# Approximate values from a learned model for real and hypothetical materials (not simulated directly)

Within ML-r2SCAN, intermetallic NiPdSn<sub>4</sub> in P4/mmm is found to have an E<sub>f</sub> of -0.23 eV/atom.
Within ML-r2SCAN+rVV10, beryllium zinc sulfide (Be<sub>7</sub>ZnS<sub>8</sub>) in P-1 is found to have an E<sub>f</sub> of -1.16 eV/atom.
The (010) face of intermetallic BaMg<sub>2</sub>Sn in Cmcm was studied in ML-r2SCAN, where its ΔE_H* (r2SCAN) equals -0.16 eV.
Within ML-r2SCAN, the La<sub>5</sub>Si<sub>3</sub>/AlN(000-1) contact is found to have an interfacial energy of 1.44 J/m².
Within ML-r2SCAN+rVV10 with HSE06 band edges, a Ti<sub>3</sub>AlC(100) contact to LaLuO<sub>3</sub>(100) (remark: this method failed a lab check) is found to have a Schottky barrier height for electrons of 2.29 eV.
Within ML-r2SCAN, intermetallic InCu<sub>6</sub>Pd<sub>2</sub>Rh<sub>6</sub> in P-6m2 is found to have a compression modulus of 196 GPa.
Li3KHf2O6 in Ama2 was studied in ML-r2SCAN, where its optical dielectric constant calculated with r2SCAN equals 3.45.
Within ML-HSE06, Ti<sub>6</sub>Sn<sub>2</sub>Se<sub>5</sub>S<sub>9</sub> in Imm2 is found to have an estimated electronic band gap of 0.08 eV.